Wherever a method is named below, the value is a machine-learned estimate of what it would give, not a calculation or measurement. Some random noise has been added.

What does ML-predicted r2SCAN give for the segregation energy (final minus initial energy as the dopant leaves the semiconductor interior for the best interface site) of one Nb atom in an interstitial position at the interface of SiGe(110) with an overlayer of TiSi (remark: an idealized interface)? -2.5 eV.
For the work of separation of Cu(001) bonded to CaF2(111) (fluorite structure) with 1.0e15 atoms/cm² of O in between (remark: not checked against measurements), ML-predicted r2SCAN yields 0.31 J/m2.
Result for Te on the Si sublattice at the buried interface of TiPt3-covered Si(110) (remark: an idealized interface), ML-predicted r2SCAN level, interfacial dopant segregation energy: -2.1 eV.
Within the ML-predicted r2SCAN approximation, the relaxed separation work for Ni(111) on KTaO3(110) (cubic perovskite structure) with S impurities at 1.1e15 cm⁻² trapped beneath the film (remark: not checked against measurements) takes the value 0.0 J/m2.
System: the phosphorus-chromium pair (P(Ga)–Cr(Ga)) in zinc blende gallium arsenide (F-43m); functional: ML-predicted HSE06; binding energy of the complex (> 0 is attractive) for neutral pair from neutral constituents: 0.81 eV.
For reference, the ML-predicted r²SCAN+rVV10 relaxed interfacial work of separation for the Nb(110)/YB-terminated YB2(11-21) (aluminium diboride structure) interface after the addition of 5.2 atoms/nm² of C (remark: this method has passed no lab check, and failed one on pairs that react) is 3.33 J/m2.
The table lists the ML-predicted HSE06 pair binding energy for neutral pair from neutral constituents (> 0 is attractive) for the Zr_i–Bi_Ge complex in zinc-blende SiGe (F-43m, No. 216, ordered alloy structure) as about 0.12 eV.
The relaxed adhesion energy (work per area to split the interface, minimized over which surface keeps the impurity) that ML-predicted r²SCAN+rVV10 assigns to the Cd(0001)/NiGe(111) (MnP structure) interface with S impurities at 1.2e15 cm⁻² (remark: this method has passed no lab check, and failed one on pairs that react) is 1.13 J/m2.
The short answer is that the ML-predicted r2SCAN interfacial segregation energy for the Fe interstitial at the interface of Sc on Ge(110) (remark: an idealized interface) is -3.1 eV.
If ML-predicted HSE06 is used for interstitial Na next to interstitial Ru in zinc-blende SiGe (F-43m, an ordered alloy), the resulting complex binding energy for neutral pair from neutral constituents (energy cost of separating the pair) is about 0.62 eV.
Within ML-predicted HSE06, the sequential binding energy (energy with which the preformed neutral cluster holds one further neutral interstitial) for the defect in Si-I made by adding Ni at an interstitial site to a vacant site bordered by two B in substitutional positions comes to 2.93 eV.
The ML-predicted HSE06 result for the binding energy (positive if they attract) (between neutral defects) of the Zn_i–Y_Ge center in diamond-cubic Ge (Fd-3m) is 3.1 eV.
Method: ML-predicted HSE06; property: E_bind for neutral pair from neutral constituents (positive = bound); structure: Br on O's site next to interstitial Fe in alpha-SnO (P4/nmm); value: 0.07 eV.
The value we adopt for the ML-predicted r2SCAN relaxed separation energy per unit area of a layer of Nb(110) on a substrate of TiN(110) (rock salt structure) with 2.3 atoms of Mg per square nanometre sandwiched between them (remark: not checked against measurements) is 3.1 J/m2.
ML-predicted r2SCAN interfacial dopant segregation energy for substitutional Mg on the Ge site at the interface that Ge(001) forms with Li (remark: an idealized interface): about -1.2 eV.
The E_bind (neutral pair from neutral constituents, energy released on pairing) for the Va(O)-Cl(O) associate in copper(I) oxide (Cu2O) (Pn-3m), according to ML-predicted HSE06, is 0.6 eV.
For a system consisting of Na on Ge's site next to interstitial Al in diamond-cubic Ge (Fd-3m), the ML-predicted HSE06 pairing energy (positive = bound) for neutral pair from neutral constituents is 4.23 eV.
As for C at an interstitial site at the ZrGe2 (C49)/Ge(001) interface (remark: an idealized interface), the segregation energy (best interface site versus semiconductor bulk, negative values favour pile-up) with ML-predicted r2SCAN comes out at about -3.5 eV.
